Rough figures, taken from calculations and perturbed at random

## sapphire (Al2O3), (C_O–V_O) defect complex
approximate HSE06 results
remark: C_O–v_O(+4) may not be converged
pair binding energy ((C_O–V_O)^{••••} from C_O^{••} + V_O^{••}, positive means attraction): -0.19 eV

## monoclinic Ga2O3, (Cl_O–S_O) defect complex
approximate HSE06 results
pair binding energy ((Cl_O–S_O)^{•} from Cl_O^{•} + S_O^{×}, positive means attraction): 0.3 eV

## 4H-SiC (space group P63mc), Al on Si's site next to interstitial O
approximate HSE06 results
pair binding energy ((Al_Si–O_i)′′′ from Al_Si′ + O_i′′, positive means attraction): -0.99 eV

## monoclinic ZrO2 (space group P21/c, monoclinic), (Ca_Zr–Sc_Zr) defect complex
approximate HSE06 results
remark: the host may rearrange around Ca_Zr–Sc_Zr(-1)
trap level Et − Ev (1-/3-): 1.57 eV

## GaAs (space group F-43m), Ca migration by the interstitial mechanism, zinc-blende, charge +2
approximate r²SCAN results
ΔEm for 3D migration: 1.36 eV

## Al1 N1, (Hf_Al–Ti_Al) defect complex
approximate HSE06 results
pair binding energy (neutral defects, positive means attraction): 1.16 eV

## m-HfO2, (S_O–W_Hf) defect complex
approximate HSE06 results
remark: a level of S_O–W_Hf may be missing
pair binding energy ((S_O–W_Hf)^{••} from S_O^{×} + W_Hf^{••}, positive means attraction): 0.73 eV

## BN (space group F-43m), Zn migration by the interstitial mechanism, zinc-blende, charge 0
approximate r²SCAN results
remark: At the highest saddle the closed shell isn't the lowest electronic state
ΔEm for 3D migration: 4.65 eV